Within ML-r²SCAN, Ba5La2BiSbTe5 (C2/c) is found to have a B0 of 36.0 GPa. Within ML-r²SCAN, the (10-11) surface of ScHfN2 (R-3m) is found to have a surface energy σ of 2.48 J/m^2. Within ML-r2SCAN+rVV10, bilayer Pd2VSe3 (remark: this method failed a lab check) is found to have a separation energy per unit area of 0.418 J/m^2. Within ML-r²SCAN, Ca2YScAl4O11 (P-1) is found to have a high-frequency dielectric constant ε∞ of 3.23. Sr0.5Pb0.5TiO3/CaTiO3 on Ba0.5Pb0.5SnO3(001) was studied in an ML model of a dielectric-dependent hybrid + spin-orbit coupling (remark: this method failed a lab check), where its Ec(second layer) - Ec(first layer) equals 0.12 eV. Within ML-r2SCAN+U and HSE06, Tl3Ni2F7 (Cmme) is found to have a total (electronic + ionic) dielectric constant of 19.5. Within ML-r2SCAN+rVV10 with HSE06 band edges, a TiSi2(111) [Fddd]/Na2Te(111) Schottky contact (remark: this method failed a lab check) is found to have an Ec − EF at the interface of 1.41 eV. Within ML-r²SCAN, Zr as a dilute alloying solute in body-centered cubic Ta is found to have a ΔH_sol (elemental solute reference) of 0.67 eV. Within ML-GGA-PBEsol, the Hf2CrGe2 (110) surface (P4/mbm) is found to have an electron work function of 4.11 eV. Within ML-HSE, a-Si24Mg10.1Ta4.6O44.8N16.6 (remark: a learned potential made the glass) is found to have an estimated Eg including tail states of 4.00 eV. Within ML-r2SCAN+rVV10, spinel NiRh2S4 is found to have a shear modulus of 42.6 GPa. Within ML-r2SCAN+rVV10, Si7H10N2O6 (P21) is found to have a heat of formation of -1.34 eV atom⁻¹. Within ML-r2SCAN+rVV10, SnTaF7 (P21/m) is found to have a CBM effective mass of 6.3 mₑ. Within ML-DD-RSH-CAM with spin-orbit coupling, TlTiSe4 (P21/c) is found to have an estimated Eg of 1.38 eV. Within ML-r2SCAN with HSE06's shift, a-Ta16.8Ba9.4Ti4.7Ge2.7O66.3 (remark: a learned potential made the glass; this method failed a lab check) is found to have an estimated Tauc gap energy ET of 4.65 eV. Ge7Si9 (Pm) was studied in ML-r²SCAN, where its hole effective mass mp* equals 0.267 mₑ. Within ML-r2SCAN with hybrid band edges, Y0.7Ta0.3O1.8 in contact with GaN (remark: a learned potential made the glass; this method failed a lab check) is found to have a conduction-edge offset (barrier for electrons) of 1.58 eV. Within ML-HSE06 + spin-orbit coupling, Al0.8125Ga0.1875Sb/Al0.625Ga0.375As0.375Sb0.625 on InAs(110) (remark: this method failed a lab check) is found to have an Ec(second layer) - Ec(first layer) of -0.22 eV. Within ML-r2SCAN+D3, the (10-12) surface of K2Te2 (P-62m) is found to have a surface energy σ of 0.23 J/m^2. Within ML-r²SCAN, the Ca6Er3Al (113) surface (P21/m) is found to have a surface energy σ of 0.68 J/m^2. CuPd(110) in contact with NaTaO3(120) (orthorhombic perovskite type) was studied in ML-r2SCAN+rVV10 (remark: this method failed a lab check), where its interface separation energy equals 0.82 J/m^2. Fe5P4 (I4/m) was studied in ML-r²SCAN, where its estimated Eg equals 0.00 eV. Within ML-r²SCAN, the Nb3Sn/SiO2 interface (remark: a learned potential made the glass; this method failed a lab check) is found to have a gate electrode EWF of 4.25 eV. a-P14.9Ti7.2In6.5W2.5O68.9 was studied in ML-r2SCAN+rVV10 (remark: a learned potential made the glass), where its ρ equals 3.89 g/cc. Nb0.8Ca0.2O2.2 in contact with InGaAs2 was studied in ML-r2SCAN with hybrid band edges (remark: a learned potential made the glass; this method failed a lab check), where its conduction-edge offset (barrier for electrons) equals 1.73 eV. Within ML-r²SCAN, the (101) surface of Sr2Pt4As3 (I-4m2) is found to have an electron work function of 3.54 eV. Ca2Cr3CdO12 (C2/m) was studied in ML-r²SCAN, where its total (electronic + ionic) dielectric constant equals 9.5. Zr3SnO8 (P1) (temperature: 300) was studied in ML-r²SCAN, where its mean κ_lat at 300 K with no phonon–isotope scattering (r2SCAN phonon BTE) equals 6.7 W/mK. Within ML-r²SCAN, a-Y17.4Zr11Al9.5O62.2 (remark: a learned potential made the glass) is found to have a static dielectric constant ε0 of 17.9. the KNbO3–SrZrxHf1−xO3 (x = 0.75) heterointerface (substrate: BaSn0.5Ti0.5O3(001)) was studied in an ML model of a dielectric-dependent hybrid + spin-orbit coupling (remark: this method failed a lab check), where its Ev(first layer) - Ev(second layer) equals 0.61 eV. The (11-1) surface of Mg18PtW17N36 (P1) was studied in ML-r²SCAN, where its surface energy σ equals 2.12 J/m^2. Within ML-r²SCAN, the TiPaC2 (110) surface (Fm-3c) is found to have a ΔE_OH* (r2SCAN) of -1.90 eV.